ML estimates for materials that may not exist (not simulated directly)

Cu2WO4 (P-1), N on O's site, in the growth that favours it most / ML-r2SCAN with HSE06 band edges (remark: further charges may be stable) / defect formation energy at the valence band maximum (q = 0) 2.96 eV
ordered Hg0.25Zn0.75S (P-4m2), sulfur-on-zinc antisite defect, at the chemical potential limit most favorable to the defect / ML-r2SCAN+rVV10 with HSE06 band edges (remark: further charges may be stable) / defect formation energy at the valence band maximum (q = 0) 1.98 eV
MgGaF5 (C222_1), sulfur replacing fluorine, at the chemical potential limit most favorable to the defect / ML-r2SCAN with HSE06 band edges (remark: further charges may be stable) / defect formation energy at the valence band maximum (q = 0) 2.34 eV
Cs2Na4Mg2O5 (P4_2/mnm), native sodium interstitial, at the chemical potential limit most favorable to the defect / ML-r2SCAN with HSE06 band edges (remark: further charges may be stable) / defect formation energy at the valence band maximum (q = 0) 2.87 eV
Th2Se5 (Pbcn), nitrogen replacing selenium, at the chemical potential limit most favorable to the defect / ML-r2SCAN with HSE06 band edges (remark: further charges may be stable) / defect formation energy at the valence band maximum (q = 0) 3.14 eV
copper zinc germanium sulfide (I-4), nitrogen replacing germanium, at the chemical potential limit most favorable to the defect / ML-r2SCAN with HSE06 band edges (remark: further charges may be stable) / defect formation energy at the valence band maximum (q = 0) 3.58 eV
zirconium nitride fluoride (R-3m), aluminum replacing zirconium, at the chemical potential limit most favorable to the defect / ML-r2SCAN+rVV10 with HSE06 band edges (remark: further charges may be stable) / defect formation energy at the valence band maximum (q = 0) 3.37 eV
SrMg5As4 (P-3m1), erbium replacing strontium, at the chemical potential limit most favorable to the defect / ML-r2SCAN+rVV10 with HSE06 band edges (remark: further charges may be stable) / defect formation energy at the valence band maximum (q = 0) 0.75 eV